Rough figures, taken from calculations and perturbed at random

Task: estimate the approximate hybrid DFT (HSE06) result for zinc-vacancy-assisted migration of zinc-site copper in ZnSe (-3 charge state) (remark: The guest and the vacancy have formal charges of one sign, so they may repel, and be kept together only by the definition).
Answer: migration barrier (in all three dimensions) 1.31 eV

Q: What does approximate hybrid DFT (HSE06) give for Brᵢ diffusion in bixbyite In₂O₃ (Ia3̄, cubic) (+1 charge state)?
A: The migration barrier (in all three dimensions) is 1.09 eV.

Q: What does approximate DFT (r2SCAN) give for yttrium-vacancy-assisted migration of yttrium-site silicon in bixbyite Y₂O₃ (Ia3̄, cubic) (-2 charge state)?
A: The migration barrier (in all three dimensions) is 2.92 eV.

Task: estimate the approximate DFT (r2SCAN) result for interstitial vanadium diffusion in polar orthorhombic HfO₂ (Pca2₁, orthorhombic) (+2 charge state, unpaired electrons: 3) (remark: r2SCAN's barrier changed by +0.32 eV from the smaller supercell to the larger, so it may not be converged in the cell's size).
Answer: migration barrier (along [0 0 1]) 2.92 eV

Task: estimate the approximate DFT (r2SCAN) result for Kᵢ diffusion in zinc blende ZnS (F4̄3m, cubic) (+1 charge state) (remark: The lowest form's or the saddle's largest moves, in the smaller cell and then in HSE06, add up to over 0.8 Å, so HSE06's value is less sure).
Answer: migration barrier (in all three dimensions) 0.52 eV

Task: estimate the approximate DFT (r2SCAN) result for Pᵢ diffusion in rhombohedral YOF (R3̄m, rhombohedral) (+5 charge state) (remark: r2SCAN's barrier changed by -0.77 eV from the smaller supercell to the larger, so it may not be converged in the cell's size; In r2SCAN another form that isn't compact lies up to 0.1 eV below the one that the barrier counts from; In r2SCAN the search met a form with two or more host atoms on other elements' sites, 4.0 eV under the path's top; The r2SCAN search in 96 sites also met a path whose top is at only about 1.8 eV; The lowest form's or the saddle's largest moves, in the smaller cell and then in HSE06, add up to over 0.8 Å, so HSE06's value is less sure).
Answer: migration barrier (within the (0 0 1) plane) 2.05 eV

Q: What does approximate DFT (r2SCAN) give for gallium-vacancy-assisted migration of gallium-site calcium in GaN (-4 charge state) (remark: The guest and the vacancy have formal charges of one sign, so they may repel, and be kept together only by the definition)?
A: The migration barrier (within the (0 0 1) plane) is 1.87 eV.

Q: What does approximate DFT (r2SCAN) give for F migration by the vacancy mechanism in La2O3 (P-3m1) (hexagonal, on O's site, paired with a vacancy of O, charge +1) (remark: At the highest saddle the closed shell isn't the lowest electronic state; In r2SCAN a state with 2 unpaired electrons is lower at the lowest form or the saddle, and no path was calculated in it)?
A: The migration barrier (within the (0 0 1) plane) is 1.55 eV.